compound & symmetry & method & predicted E_g [eV] \\
\hline
LiTaOsSi & F-43m, No. 216 & ML-hybrid DFT (HSE06) & 1.23 \\
La₁₂Y₄HfPa₃Te₂₀ & P4/nmm, No. 129 & ML-hybrid DFT (HSE06) & 0.00 \\